Values estimated by a neural network for real and hypothetical materials

* ZnBaAsF (P4/nmm): ML-r2SCAN orientation-averaged linear expansion coefficient α(300 K) 16.2 10⁻⁶/K
* Pd4LaB (Pnma): ML-PBEsol bulk modulus K 149 GPa
* Hg2ZnAs2 (P212121): ML-HSE06 estimated band gap Eg 0.00 eV
* monolayer GeS on ZrN(100): ML-r2SCAN+rVV10 work of separation without relaxation 1.36 J m⁻²
* NiMg3Si2O8 (P-1): ML-r2SCAN E_f -2.79 eV atom⁻¹
* R-3m CuGaO2(01-12)/Pmmm KAuO2(011) stack: ML-r2SCAN+rVV10 with HSE06 band edges VBO (CuGaO2 − KAuO2) 1.28 eV
* SnBeTe2 (P3m1), T/K = 300: ML-r2SCAN+rVV10 isotopically pure lattice thermal conductivity 4.2 W/m·K
* Ru3Co3Al2 (Pmmn): ML-r2SCAN, quasi-harmonic to first order r2SCAN-calculated average linear thermal expansivity at T = 300 K 8.9 10⁻⁶/K
* V3AcO9 (P2_1/m), vanadium vacancy (Vac(V)): ML-r2SCAN with HSE06 band edges (remark: further charges may be stable) acceptor ionization energy (0/-) 2.00 eV
* amorphous Nb0.98Hf0.02O2.49: ML-r2SCAN+rVV10 (remark: a learned potential made the glass) Young's modulus 65 GPa
* Bi2HfY6Na8Se2S17 (Aem2), N atom occupying a S lattice site (N(S)): ML-r2SCAN with HSE06 band edges (remark: further charges may be stable) acceptor ionization energy (0/-) 0.41 eV
* stannic selenite (Sn(SeO3)2) (P4_12_12): ML-r2SCAN (remark: without LO-TO splitting) highest optical phonon frequency at Γ 890 1/cm